MgAl2Ir2 (space group P4/mbm)
functional: ML-DFT (r2SCAN)
interband part of Im ε(ω) at a photon energy of 0.75 eV: 22.7

Si₂Te (space group No. 12)
functional: ML-DFT (r2SCAN)
single-crystal elastic constant C66: 15.6 GPa

Nb₄BS₅ (space group No. 67)
functional: ML-DFT (r2SCAN)
interband part of Im ε(ω) at a photon energy of 2 eV: 17.6

NiCuRh (space group No. 107)
functional: ML-DFT (r2SCAN)
absorption cross section per particle volume (C_abs/V) for a small sphere immersed in water, 700 to 1350 nm: 2.80 μm²/μm³